Output of a DFT surrogate for materials that may not exist (not first-principles results):

When the (100) surface of Ba24RhBi5I30 [C2/m] is calculated with ML-DFT (r2SCAN), the ionization potential is 3.48 eV.
We ran ML-DFT (r2SCAN) on the (0001) Na₃BiO₃ surface [P-31m, no. 162] and found that its ionization potential is 4.02 eV.
When the (01-13) AgSbSe₂ surface [P-3m1, no. 164] is calculated with ML-r²SCAN+rVV10, the ionization potential is 4.80 eV.
When the (71-1) CsRbMoSeS₂ surface [C2/m, no. 12] is calculated with ML-r²SCAN+rVV10, the ionization potential is 3.57 eV.
We ran ML-r²SCAN+rVV10 on the (103) CPN₃ surface [P2₁2₁2₁, no. 19] and found that its ionization potential is 6.90 eV.
When the (116) Cd₂TeSe surface [P-4m2, no. 115] is calculated with ML-DFT (r2SCAN), the ionization potential is 5.71 eV.
We ran ML-DFT (r2SCAN) on the (121) KPdF₃ surface [Pnma, no. 62] and found that its ionization potential is 6.00 eV.
When the (10-10) surface of Sr3V3GaBi4O17 [P3] is calculated with ML-r²SCAN+U, the ionization potential is 4.68 eV.
When the (0001) KMg₄P₃ surface [R-3m, no. 166] is calculated with ML-r²SCAN+rVV10, the ionization potential is 1.84 eV.
When the (0001) hexagonal BaH₂ surface is calculated with ML-DFT (r2SCAN), the ionization potential is 4.36 eV.
We ran ML-DFT (r2SCAN) on a (10-1) slab of TlSrSiO₃(OH) [P2₁, no. 4] and found that its ionization potential is 5.48 eV.
We ran ML-DFT (r2SCAN) on the (130) surface of Ga3Te2S [Cmcm] and found that its ionization potential is 5.39 eV.
We ran ML-DFT (r2SCAN) on the (110) Ag₄TiO₄ surface [Cmcm, no. 63] and found that its ionization potential is 5.64 eV.
When the (11-2) TeO₃ surface [P2₁/c, no. 14] is calculated with ML-DFT (r2SCAN), the ionization potential is 7.91 eV.
We ran ML-DFT (r2SCAN) on the (0001) PbSb₂O₆ surface [P-31m, no. 162] and found that its ionization potential is 5.93 eV.
We ran ML-DFT (r2SCAN) on the (001) FeSiO₃ surface [Pnma, no. 62] and found that its ionization potential is 4.31 eV.
We ran ML-r²SCAN+rVV10 on the (010) Ag₂CdSnSe₂Te₂ surface [Pc, no. 7] and found that its ionization potential is 5.50 eV.
When the (31-2) surface of K3AcBi2S6 [C2/m] is calculated with ML-r²SCAN+rVV10, the ionization potential is 4.78 eV.
We ran ML-r²SCAN+rVV10 on the (100) surface of CaSO4 [I-4] and found that its ionization potential is 8.06 eV.
We ran ML-DFT (r2SCAN) on the (010) surface of Tl2Ag2ZrSe4 [C222] and found that its ionization potential is 4.70 eV.
When the (001) RbTlTe surface [Pnma, no. 62] is calculated with ML-r²SCAN+rVV10, the ionization potential is 3.71 eV.
We ran ML-r²SCAN+rVV10 on the (010) surface of KN3O8 [Cmmm] and found that its ionization potential is 7.46 eV.
We ran ML-DFT (r2SCAN) on the (010) KFe₂Se₃ surface [Cmcm, no. 63] and found that its ionization potential is 4.81 eV.
When the (110) zinc-blende CaS surface is calculated with ML-DFT (r2SCAN), the ionization potential is 5.33 eV.
When the (102) Al₅As₄P surface [I-4, no. 82] is calculated with ML-r²SCAN+rVV10, the ionization potential is 5.69 eV.
When the (11-26) surface of NiSnF6 [R-3] is calculated with ML-DFT (r2SCAN), the ionization potential is 8.63 eV.
When the (011) surface of NaTa3O8 [Ibam] is calculated with ML-DFT (r2SCAN), the ionization potential is 7.33 eV.
When the (110) ScGa₂N₃ surface [Cmc2₁, no. 36] is calculated with ML-DFT (r2SCAN), the ionization potential is 5.26 eV.
We ran ML-DFT (r2SCAN) on the (101) surface of GaAs [P42/mnm] and found that its ionization potential is 5.16 eV.
When the (010) Cs₆HgSc₄TiTe₁₂ surface [P2/m, no. 10] is calculated with ML-DFT (r2SCAN), the ionization potential is 3.59 eV.
When the (100) Na₂Si₂O₅ surface [Pbcm, no. 57] is calculated with ML-DFT (r2SCAN), the ionization potential is 5.62 eV.
We ran ML-DFT (r2SCAN) on the (110) YCoTe surface [F-43m, no. 216] and found that its ionization potential is 3.33 eV.